All values below are estimates from a machine-learned model of what the named method would give, not calculations or measurements. Some random noise has been added.

At the ML-predicted HSE06 level, the neutral complex binding energy for substitutional C on the As site directly beside a single Cl atom replacing As in zinc-blende AlAs is 2.26 eV.
Entry for Nb(110) deposited over an amount of O equivalent to 0.86 ML on HfN(110) (rock salt structure) (remark: not checked against measurements): ML-predicted r2SCAN relaxed separation work (lower of the values for leaving the impurity on the film or on the substrate) = about 2.15 J/m2.
The short answer is that the ML-predicted HSE06 defect-pair binding energy (all species neutral, positive for attraction) for the Sc-on-Be substitution adjacent to a vacant Be site in BeO is 6.8 eV.
For reference, the ML-predicted r2SCAN+rVV10 film-substrate work of separation (including relaxation, with the impurity remaining on the surface where it is more stable) for V-ended aluminium diboride-type VB2(0001) covered first with Cr at a dose of 1.4e15 cm^-2 and then with CoAl(110) (remark: this method has passed no lab check, and failed one on pairs that react) is 4.8 J/m².
Going by ML-predicted r2SCAN, the segregation energy (minimum dopant energy over interface sites minus its energy within the semiconductor) for a substitutional Al atom located at the Si(111)/ReSi boundary (remark: an idealized interface) should be -1.5 eV.
Turning to Li at a site normally held by Ge paired with Sc at an interstitial site at nearest-neighbour distance in SiGe, ordered as zinc blende (the real alloy is random), the ML-predicted HSE06 neutral-pair binding energy (positive when the pair is more stable than its separate neutral parts) amounts to 2.9 eV.
